These calculated values have been blurred a little, so none is exact

[approximate HSE06] monoclinic HfO2, Zr_Hf substitution beside Mg at a Hf site: binding energy (positive if they attract) (Mg_Hf(-2) + Zr_Hf(0) → Mg_Hf–Zr_Hf(-2)) = 0.49 eV
[approximate HSE06] crystalline InGaZnO4, with Ga and Zn ordered in rows, vacancy of Ga next to a vacancy of O: ε(0/-1) referenced to the valence band edge = 1.26 eV
[approximate HSE06] α-Al2O3, Mg on Al's site: transition level above valence band (0/-1) = 0.65 eV
[approximate HSE06] HfZrO4 (Pc), complex of one Ga atom in place of a host Hf atom and Y at a site normally held by Hf at nearest-neighbour separation, an ordered alloy (remark: some electrons of Ga_Hf–Y_Hf(-4) may be the host's own; the host may rearrange around Ga_Hf–Y_Hf(-4)): transition level for -2/-4 relative to the VBM = 5.24 eV
[approximate HSE06] wurtzite GaN, Mn occupying one Ga site immediately neighbouring Sn on the Ga sublattice: binding energy when E_F lies at mid-gap = 0.81 eV
[approximate HSE06] wurtzite AlN, Ca_Al-Li_Al complex: -2/-3 level relative to the VBM = 2.4 eV
[approximate HSE06] monoclinic ZrO2, Zr vacancy beside Ti on the Zr site (remark: the host may rearrange around Ti_Zr–v_Zr(0); Ti_Zr–v_Zr can rearrange into a lower defect; the host may rearrange around v_Zr(0); v_Zr can rearrange into a lower defect): E_B (neutral) = 0.1 eV
[approximate HSE06] bixbyite In2O3, C on O's site next to Sn on In's site (remark: C_O–Sn_In(+5) may not be converged; the host may rearrange around C_O(+4)): stabilization energy of the pair in C_O(+4) + Sn_In(+1) → C_O–Sn_In(+5) = -0.81 eV